Machine-learning estimates, not calculations

monoclinic ZrO2, nearest-neighbour pair of the N interstitial and the Be_Zr substitutional defect by ML-estimated HSE06 → stabilization energy of the pair in Be_Zr(-2) + N_i(+1) → Be_Zr–N_i(-1) 1.94 eV
zinc-blende BN, substitutional B on the N site directly beside Sn occupying one B site by ML-predicted HSE06 → energy lowering upon pairing, B_N(0) + Sn_B(+1) → B_N–Sn_B(+1) 1.5 eV
fluorite CaF2, one Ag atom in place of a host Ca atom directly beside one S atom in place of a host F atom by ML-estimated HSE06 → binding energy of the 0 complex 1.66 eV
alpha-quartz SiO2, P_O-Cr_i pair by surrogate HSE06 → binding energy (attraction positive) for P_O(0) + Cr_i(+1) → P_O–Cr_i(+1) 2.5 eV
β-Ga2O3, one Ge atom in place of a host Ga atom paired with Zn on the Ga sublattice at nearest-neighbour distance by ML-estimated HSE06 → binding energy of the complex formed via Ge_Ga(+1) + Zn_Ga(0) → Ge_Ga–Zn_Ga(+1) 0.15 eV
4H-SiC (P63mc), F on C's site next to S on C's site by surrogate HSE06 → binding energy of the neutral pair 1.71 eV
cubic GaP, substitutional Cl on the P site immediately neighbouring interstitial H by ML-estimated HSE06 → fixed-charge binding energy (q = +3) -0.62 eV
β-Si3N4, O at a N site next to substitutional S on the N sublattice by estimated HSE06 → stabilization energy of the pair in O_N(-1) + S_N(+1) → O_N–S_N(0) 1.32 eV
θ-Al2O3, Te_O-Be_i pair by ML-estimated HSE06 → binding energy (positive if they attract) (Te_O(0) + Be_i(0) → Te_O–Be_i(0)) 0.55 eV
silicon, nearest-neighbor pair of a Cu interstitial and a Be_Si substitution by ML-HSE06 → neutral complex dissociation energy 2.17 eV
zinc-blende ZnSe, complex of an extra, interstitial C atom and an extra, interstitial Cu atom by surrogate HSE06 → fixed-charge binding energy (q = 0) 1.07 eV
CuAu-type InGaAs2, substitutional Ti on the Ga sublattice next to a vacancy on the Ga site, an ordered alloy by ML-predicted HSE06 → charge-neutral pair binding energy 1.06 eV